ML-r²SCAN predicts that Sr2MgMnAu2F (space group P-43m) has a spectral reflectance R(λ) at 450 nm of 42 %.

ML-r²SCAN gives Ni6AlSi2 (space group P-62m) a spectral reflectance R(λ) at 450 nm of 48 %.